Estimates, from a fitted model

For each compound: ML-estimated E_g [electron volts]; ML-estimated volume per atom [Å³ per atom]; ML-estimated thermal conductivity [W/(cm K)]; ML-estimated heat of formation [eV/atom]
CsSiPbO$_{3}$F | 4.4, 18.39, 0.0106, -2.5
EuVS$_{2}$O$_{8}$ | 2.5, 12.68, 0.0282, -2.2
As2SnBe | 1.2, 21.8, 0.111, -0.19
Al(ClO$_{3}$)$_{3}$ | 7.4, 14.04, 0.0278, -0.54
Ce$_{15}$Al$_{8}$N$_{25}$ | 2.8, 13.93, 0.0483, -1.8
LiSe | 1.5, 19.82, 0.0160, -1.0
CdP$_{2.8}$Sb$_{1.2}$ | 0.79, 23.2, 0.0221, -0.09
Ge7Cr4S13 | 0.9, 18.90, 0.0150, -0.55
RbLu$_{7}$Se$_{11}$ | 1.8, 27.8, 0.0167, -2.0
ZnAg$_{0.08}$Cu$_{1.92}$GeTe$_{4}$ [I-4] | 0.78, 26.8, 0.0276, -0.25
BaPr2Te4 | 1.4, 36.3, 0.0093, -1.8
Cd$_{0.92}$Hg$_{0.08}$Te | 1.2, 33.4, 0.0186, -0.48
Na$_{0.8}$K$_{1.2}$SnSe$_{3}$ | 2.2, 30.5, 0.0071, -1.0
H$_{2}$TiTeO$_{6}$ | 3.4, 10.54, 0.0306, -1.7
La$_{2}$Hg$_{3}$S$_{2}$F$_{8}$ | 3.8, 17.04, 0.0085, -2.6
Ca$_{2}$BrN | 3.0, 20.5, 0.0372, -1.7
Li$_{2}$Al$_{1.36}$Ga$_{0.64}$Se$_{3}$S | 3.7, 22.1, 0.0285, -1.3
Bi$_{2}$Gd$_{0.7}$Sm$_{0.3}$O$_{4}$Cl | 2.3, 16.85, 0.0168, -2.2
Ba$_{2}$CrGaS$_{5}$ | 1.9, 24.2, 0.0102, -1.6
Ir$_{0.9}$Se$_{0.1}$O$_{3}$ | 1.1, 11.97, 0.069, -0.62
Tm$_{4}$InGaSeO$_{8}$ | 3.1, 14.12, 0.0288, -3.2
Ge$_{0.55}$Sn$_{0.45}$S [Pnma] | 1.4, 22.4, 0.0105, -0.46
Rb$_{3}$Fe$_{2}$Br$_{9}$ [P6$_{3}$/mmc] | 1.9, 31.1, 0.0084, -1.3
TiAgO$_{2}$ | 2.2, 12.54, 0.0389, -2.2